| formula | theory | remark | barrier height for electrons going from the first layer to the second layer [eV] |
|---|---|---|---|
| ZnSe$_{0.6875}$S$_{0.3125}$/In$_{0.125}$Al$_{0.875}$As$_{0.125}$P$_{0.875}$ (substrate: GaAs(110)) | ML-HSE06 with spin–orbit coupling | this method failed a lab check | 0.0 |
| In0.4375Ga0.5625As0.5P0.5/In0.375Al0.625As0.8125Sb0.1875 on GaAs(001) | ML-HSE06 with spin–orbit coupling | this method failed a lab check | 0.2 |
| Ge$_{0.6875}$Si$_{0.3125}$/Ge$_{0.375}$Si$_{0.625}$ (substrate: Ge(110)) | ML-HSE06 with spin–orbit coupling | this method failed a lab check | -0.2 |
| Ga$_{0.625}$Al$_{0.375}$Sb/InP$_{0.75}$As$_{0.25}$ (substrate: GaSb(001)) | ML-HSE06 with spin–orbit coupling | this method failed a lab check | -0.9 |
| Ga$_{0.875}$Al$_{0.125}$Sb/Ga$_{0.625}$In$_{0.375}$Sb (substrate: GaAs$_{0.1875}$Sb$_{0.8125}$(001)) | ML-HSE06 with spin–orbit coupling | this method failed a lab check | -0.2 |
| Ga$_{0.1875}$Al$_{0.8125}$As/Al$_{0.1875}$Ga$_{0.8125}$As$_{0.125}$P$_{0.875}$ (substrate: GaAs(001)) | ML-HSE06 with spin–orbit coupling | this method failed a lab check | -0.2 |
| CdSe$_{0.1875}$S$_{0.8125}$/Al$_{0.375}$In$_{0.625}$As (substrate: InP(001)) | ML-HSE06 with spin–orbit coupling | this method failed a lab check | 0.3 |
| Cd$_{0.1875}$Zn$_{0.8125}$Se/Ga$_{0.6875}$In$_{0.3125}$P (substrate: GaAs(001)) | ML-HSE06 with spin–orbit coupling | this method failed a lab check | 0.3 |
| gallium antimonide/Ga$_{0.6875}$In$_{0.3125}$P (substrate: ZnS$_{0.4375}$Te$_{0.5625}$(001)) | ML-HSE06 with spin–orbit coupling | this method failed a lab check | -0.1 |
| Ga$_{0.0625}$In$_{0.9375}$As/Al$_{0.0625}$Ga$_{0.9375}$As$_{0.0625}$Sb$_{0.9375}$ (substrate: InAs(001)) | ML-HSE06 with spin–orbit coupling | this method failed a lab check | 0.9 |
| In0.125Ga0.875As/Si on Si(001) | ML-HSE06 with spin–orbit coupling | this method failed a lab check | -0.3 |
| germanium/Ge$_{0.03125}$Si$_{0.96875}$ (substrate: InP(001)) | ML-HSE06 with spin–orbit coupling | this method failed a lab check | -0.4 |
| indium phosphide/In$_{0.1875}$Al$_{0.8125}$As$_{0.5625}$Sb$_{0.4375}$ (substrate: In$_{0.6875}$Ga$_{0.3125}$As(001)) | ML-HSE06 with spin–orbit coupling | this method failed a lab check | 0.7 |
| Ga$_{0.5625}$In$_{0.4375}$Sb/aluminum antimonide (substrate: GaAs(001)) | ML-HSE06 with spin–orbit coupling | this method failed a lab check | 0.1 |
| In0.875Ga0.125As/In0.0625Ga0.9375As on GaAs(110) | ML-HSE06 with spin–orbit coupling | this method failed a lab check | 0.4 |
| Ge/Si0.71875Ge0.28125 on In0.625Al0.375Sb(001) | ML-HSE06 with spin–orbit coupling | this method failed a lab check | -0.1 |